| crystal | space group | case | functional | surface energy [J/m2] |
|---|---|---|---|---|
| TaV | Fd-3m | (111) surface | ML-r2SCAN | 2.7 |
| (11-20)-oriented trigonal GeSiAs$_{2}$ surface | P3m1 | - | ML-r2SCAN | 0.9 |
| (201)-oriented tetragonal Be$_{2}$La$_{2}$GeO$_{7}$ surface | P-42$_{1}$m | - | ML-r2SCAN | 1.2 |
| Ti6Pd5Au | Immm | (100) surface | ML-r2SCAN | 1.8 |